At the ML-r2SCAN meta-GGA level, Sc5AlTe4 [P222_1, orthorhombic] shows a Young's modulus of 93 GPa.
At the ML-r2SCAN meta-GGA level, Sr2OsZn4Ge3 [P-4m2, tetragonal] shows a Young's modulus of 91 GPa.